Estimated by a model fitted to DFT

Q: What does ML-estimated r2SCAN+rVV10 give for Ta3B2(100) deposited on Ag(110)?
A: The interfacial work of separation is 2.63 J/m^2.

Task: estimate the ML-estimated r2SCAN+rVV10 result for Pm-3m PaIr3(100) on Cmcm YGe(001).
Answer: interfacial work of separation 3.92 J/m^2

Q: What does ML-estimated r2SCAN+rVV10 give for Pmmn Cu3Ge(001) on P6/mmm LaZn5(10-10)?
A: The interfacial work of separation is 2.93 J/m^2.

Task: estimate the ML-estimated r2SCAN+rVV10 result for hexagonal MoTe2(0001) deposited on ilmenite-type CaSnO3(0001).
Answer: interfacial work of separation 0.35 J/m^2

Q: What does ML-estimated r2SCAN+rVV10 give for V(100) deposited on V3Sn(111)?
A: The interfacial work of separation is 4.49 J/m^2.

Task: estimate the ML-estimated r2SCAN+rVV10 result for TaAs2(10-1) deposited on SnSe(100) (Pnma) (remark: this method failed a lab check: work of separation).
Answer: interfacial work of separation 0.43 J/m^2

Task: estimate the ML-estimated r2SCAN+rVV10 result for ScGe(001) deposited on Cu3Al(001).
Answer: interfacial work of separation 2.31 J/m^2

Task: estimate the ML-estimated r2SCAN+rVV10 result for TiAl(101) deposited on ZrRu(100).
Answer: interfacial work of separation 4.64 J/m^2

Task: estimate the ML-estimated r2SCAN+rVV10 result for Pd3P2S8(0001) deposited on cubic HfO2(111).
Answer: interfacial work of separation 0.15 J/m^2

Q: What does ML-estimated r2SCAN+rVV10 give for a K(110) coating on LaPO4(010) (remark: this method failed a lab check: a work of adhesion's change between two substrates)?
A: The interfacial work of separation is 0.49 J/m^2.

Task: estimate the ML-estimated r2SCAN+rVV10 result for tetragonal YSi2(001) deposited on YMg(110).
Answer: interfacial work of separation 2.44 J/m^2

Q: What does ML-estimated r2SCAN+rVV10 give for GaAs(110) deposited on CaHBr(001)?
A: The interfacial work of separation is 0.22 J/m^2.